{"formula": "Cd(0001)/baddeleyite-type ZrO2(−111)", "xc": "ML-r2SCAN+rVV10", "remark": "this method failed a lab check", "work of separation [J/m²]": 0.54}
{"formula": "Pt(001)/HfN(001)", "xc": "ML-r2SCAN+rVV10", "remark": "this method failed a lab check", "work of separation [J/m²]": 4.62}
{"formula": "NiAl(110) on TiAl-ended Ti3AlN(001) (antiperovskite structure)", "xc": "ML-r2SCAN+rVV10", "remark": "this method failed a lab check", "work of separation [J/m²]": 3.04}
{"formula": "Al(111) on Y-ended YB2(11−21) (aluminium diboride structure)", "xc": "ML-r2SCAN+rVV10", "remark": "this method failed a lab check", "work of separation [J/m²]": 2.00}
{"formula": "NiAl(110)/BaO-terminated BaSnO3(001)", "xc": "ML-r2SCAN+rVV10", "remark": "this method failed a lab check", "work of separation [J/m²]": 0.87}
{"formula": "Pb(111)/La2O3(0001)", "xc": "ML-r2SCAN+rVV10", "remark": "this method failed a lab check", "work of separation [J/m²]": 0.46}
{"formula": "NiAl(110)/C-terminated W2C(110)", "xc": "ML-r2SCAN+rVV10", "remark": "this method failed a lab check", "work of separation [J/m²]": 2.81}
{"formula": "Co(0001)/Ni2Si(210)", "xc": "ML-r2SCAN+rVV10", "remark": "this method failed a lab check", "work of separation [J/m²]": 4.08}